| Formula | Space group | Case | Method | Remark | Result |
|---|---|---|---|---|---|
| BaNb2O6 | Pbam | (010) surface, from the bulk band edges | ML-HSE06 | - | ionization potential 6.5 eV |
| CuO5Ti2 | No. 63 | Ni_Cu center, in the growth that favours it most | ML-r²SCAN with HSE06 band edges | further charges may be stable | formation energy with Fermi level in mid gap 0.3 eV |
| type-I clathrate Na4Si23 | - | - | ML-r²SCAN, quasi-harmonic to first order | - | mean linear thermal expansion at 300 K by r2SCAN 9 10⁻⁶/K |
| Hg0.125Zn0.4375Cd0.4375Se0.4375Te0.5625/In0.4375Ga0.5625As0.0625P0.9375 on InP(110) | - | - | ML-HSE06 with spin–orbit coupling | this method failed a lab check | electron barrier from the first layer into the second -0.2 eV |
| KPtRhO4 | Pnma | - | ML-r²SCAN | - | electronic permittivity by r2SCAN 7.6 |
| Al in Ir at 500 K | - | - | ML-r²SCAN | - | free energy of segregation to grain boundaries -0.3 eV |
| As6Cd2Cu3O21Zn | No. 9 | - | ML-r²SCAN and HSE06 | - | static dielectric constant 9 |
| CdCl3Li | No. 43 | - | ML-r²SCAN+D4 | - | static dielectric constant 9 |